Properties predicted by machine learning for possibly hypothetical materials (not simulated directly).

## ZrAl2Sn2 (space group P21/m)
ML-r2SCAN meta-GGA results
density ρ: 5.98 g cm⁻³

## Pd3S8 (space group No. 148)
ML-r²SCAN+rVV10 results
density ρ: 4.78 g cm⁻³